Estimates, from a fitted model

Table. ML-estimated band gap E_g [electron volts].
Ba2CrGa3Te5Se3, 0.95
Lu2O2.88S0.12, 5.33
W3S4Cl, 1.52
KLaSiS3.95Se0.05 (No. 4), 3.74
Fe(IO3)2, 2.31
Sn0.7Ge0.3O2, 3.87
Sr12RbAs7O6, 1.21
MnRh2Te2O10 (No. 2), 1.74
InMg3Sb3, 0.71
CuLa0.2Nd0.8Te2, 0.80
Cs1.98K0.02AgBiBr6, 2.14
Mg0.08Mn0.92Ga2S4, 3.51
Ba0.95CeCuMg0.05S3, 1.82
KSi1.94Ge0.06P3, 1.68
AuSeCl, 1.84
In0.42Ga1.58O3, 4.25